1. Pb2(BO3)Br (P321), F on O's site: ML-DD-RSH-CAM (remark: further charges may be stable) transition level above valence band (+1/0) 4.43 eV
2. amorphous 57.9In2O3·34.7HfO2·7.4Nb2O5: ML-r2SCAN+rVV10 (remark: a learned potential made the glass) Young's modulus 112 GPa
3. cubic W7Mo (Im-3m, no. 229), W vacancy hopping, path: the easiest: ML-r2SCAN on a learned potential's paths migration barrier 2.08 eV
4. La2AgBiS5 (Pnma), As on S's site, in the growth that favours it most: ML-r2SCAN+rVV10 with HSE06 band edges (remark: further charges may be stable) formation energy with Fermi level in mid gap 1.23 eV
5. ScAl7P8 (P-4m2), temperature: 300: ML-r2SCAN mean lattice thermal conductivity with one isotope of each element at 300 K by the Boltzmann equation in r2SCAN 42 W/(m K)
6. monoclinic Sr6NiAg2 (P21/c, no. 14): ML-r2SCAN estimated band gap 0.00 eV
7. monoclinic YIn3O6 (P21/m, no. 11), point defect Cl_O: an ML model of the study of a defect (r2SCAN, against HSE06's band edges) (remark: further charges may be stable) defect's formation energy in mid-gap, under the growth that favours it 0.78 eV
8. trigonal Ca3SeS2 (P-3m1, no. 164), point defect F_S: ML-HSE06 (remark: further charges may be stable) transition level above valence band (+1/0) 3.07 eV
9. monoclinic C18H18O4S2 (C2, no. 5): ML-r2SCAN+rVV10 mean electron effective mass 4.7 m_e
10. yttrium dodecaboride on 4H-SiC (0001): ML-r2SCAN interface energy 1.52 J/m²
11. RbCON4H (P-1): ML-r2SCAN mean electron effective mass 6.3 m_e
12. orthorhombic Y4Pt3Zn (Pmm2, no. 25): ML-r2SCAN shear modulus 28.8 GPa
13. amorphous 70.1SiO2·19.5Y2O3·10.4Ta2O5: ML-r2SCAN (remark: a learned potential made the glass) estimated gap with tail states 4.17 eV
14. Sc3BSe6 (P31m), temperature: 300: ML-r2SCAN+rVV10 mean lattice thermal conductivity with one isotope of each element at 300 K by the Boltzmann equation in r2SCAN 3.6 W/(m K)
15. Cs3Sr2SnAu6 (Pbam): ML-HSE06 estimated band gap 0.00 eV
16. tetragonal Zr3Ge2(310) (P4/mbm, no. 127): ML-r2SCAN work function 3.80 eV